Estimated by a model fitted to DFT

compound & case & functional & result \\
\hline
alpha-GaN & Ca-As pair ($\mathrm{Ca_{Ga}}$–$\mathrm{As_{Ga}}$) & ML-predicted HSE06 & E$_b$ (energy cost of separating the pair) for E$_F$ at midgap 1.21 eV \\
m-HfO$_2$ & Cr-W pair ($\mathrm{Cr_{i}}$–$\mathrm{W_{Hf}}$) & ML-predicted HSE06 & E$_b$ (energy cost of separating the pair) for $\mathrm{W_{Hf}}^{-1}$ + $\mathrm{Cr_{i}}^{-1}$ → ($\mathrm{W_{Hf}}$–$\mathrm{Cr_{i}}$)$^{-2}$ 0.86 eV \\